Approximate values: calculated results with some random noise added.

For a hexagonal MoTe$_{2}$ (0001)/orthorhombic SnS (100) heterostructure, the approximate r²SCAN+rVV10 with HSE06 band edges band offset VBM(MoTe$_{2}$) − VBM(SnS) is -0.5 eV.
Evaluating the band offset VBM(PdP$_{2}$O$_{6}$) − VBM(Ge$_{2}$Sb$_{2}$Te$_{5}$) for an orthorhombic PdP$_{2}$O$_{6}$ (210)/trigonal Ge$_{2}$Sb$_{2}$Te$_{5}$ (0001) heterostructure with approximate r²SCAN+rVV10 with HSE06 band edges gives -2.12 eV.
Density functional theory with approximate r²SCAN+rVV10 with HSE06 band edges puts the band offset VBM(SrCN$_{2}$) − VBM(SrTiO$_{3}$) for a rhombohedral SrCN$_{2}$ (01$\bar{1}$2)/cubic SrTiO$_{3}$ (110) heterostructure at 0.90 eV.
[approximate r²SCAN+rVV10 with HSE06 band edges] The band offset VBM(SrO$_{2}$) − VBM(Cu$_{2}$SiS$_{3}$) for a tetragonal SrO$_{2}$ (001)/monoclinic Cu$_{2}$SiS$_{3}$ (010) heterostructure is -0.23 eV.
The approximate r²SCAN+rVV10 with HSE06 band edges functional places the band offset VBM(Ge) − VBM(Sb$_{2}$Te$_{2}$Se) for Fd-3m Ge(111) on R-3m Sb2Te2Se(0001) at about 0.19 eV.
If approximate r²SCAN+rVV10 with HSE06 band edges is used for Fm-3m GeTe(100) on P4/nmm NdOBr(001) (remark: 4f levels left out), the resulting band offset VBM(GeTe) − VBM(NdOBr) is 3.48 eV.
The approximate r²SCAN+rVV10 with HSE06 band edges data give the band offset VBM(HfO$_{2}$) − VBM(Ba$_{2}$OTe) for P42/nmc HfO2(001) on P4/nmm Ba2OTe(001) as -2.86 eV.
System: P-4m2 CdZnTe2(100) [zincblende (110)] on F-43m TmNiSb(110) (remark: 4f levels left out); functional: approximate r²SCAN+rVV10 with HSE06 band edges; band offset VBM(CdZnTe$_{2}$) − VBM(TmNiSb): about -1.19 eV.
With the approximate r²SCAN+rVV10 with HSE06 band edges functional, the band offset VBM(C) − VBM(HfSiO$_{4}$) for a cubic C (111)/zircon-type HfSiO$_{4}$ (101) heterostructure works out to about 1.5 eV.
The predicted band offset VBM(SrV$_{2}$O$_{6}$) − VBM(AlInP$_{2}$) for Pnma SrV2O6(001) on P-4m2 AlInP2(100) [zincblende (110)], using approximate r²SCAN+rVV10 with HSE06 band edges, is -3.2 eV.
For a system consisting of a cubic Si (111)/monoclinic Nb$_{2}$O$_{5}$ (111) heterostructure, the approximate r²SCAN+rVV10 with HSE06 band edges band offset VBM(Si) − VBM(Nb$_{2}$O$_{5}$) is 2.7 eV.
The short answer is that the approximate r²SCAN+rVV10 with HSE06 band edges band offset VBM(LaCuO$_{2}$) − VBM(GaSb) for a rhombohedral LaCuO$_{2}$ (01$\bar{1}$2)/cubic GaSb (100) heterostructure is about -2.77 eV.
In the approximate r²SCAN+rVV10 with HSE06 band edges description of R-3m RbLaS2(10-14) on P63/mmc BaAgSb(11-20), the band offset VBM(RbLaS$_{2}$) − VBM(BaAgSb) is about -2.3 eV.
[approximate r²SCAN+rVV10 with HSE06 band edges] The band offset VBM(BiTaO$_{4}$) − VBM(Ba$_{3}$P$_{2}$O$_{8}$) for an α-BiTaO$_{4}$ (010)/palmierite-type Ba$_{3}$P$_{2}$O$_{8}$ (0001) heterostructure is about 0.65 eV.
Based on approximate r²SCAN+rVV10 with HSE06 band edges, the band offset VBM(SrZn$_{2}$P$_{2}$) − VBM(SrWO$_{4}$) for a trigonal SrZn$_{2}$P$_{2}$ (0001)/tetragonal SrWO$_{4}$ (101) heterostructure is estimated at 3.85 eV.
